crystal, symmetry, method, remark, result
C32H34N4O6, P-1, ML-r²SCAN+rVV10, -, transverse speed of sound 2.00 km/s
CaSc2Te3, P-3m1, ML-r2SCAN meta-GGA, "probably metallic, and in good metals electrons carry most of the heat", minimum lattice thermal conductivity κ_min 0.560 W m-1 K-1
Mg3AlSb3, P-1, ML-r²SCAN with spin–orbit coupling, -, spin splitting of the valence band 0.00 meV
Zr2V3Si, P63/mmc, ML-r2SCAN meta-GGA, -, largest phonon DOS gap 22 cm⁻¹
Y4In4O11, P1, ML-DD-r²SCANH with spin-orbit coupling, -, DD-r2SCANH minimum direct gap minus fundamental gap 0.257 eV
Si0.59375Ge0.28125Sn0.125–SiGe (Ge fraction 0.53125) heterointerface (substrate: Si0.5Ge0.5(001)), -, ML-HSE06 with spin–orbit coupling, -, estimated band gap of Si0.59375Ge0.28125Sn0.125 0.72 eV
Mg3Rh2, P4/mbm, ML-r2SCAN meta-GGA, "probably metallic, and in good metals electrons carry most of the heat", minimum lattice thermal conductivity κ_min 0.93 W m-1 K-1
AlZrSbO6, P4_2nm, ML-r2SCAN meta-GGA, -, valence-band Fröhlich constant 3.2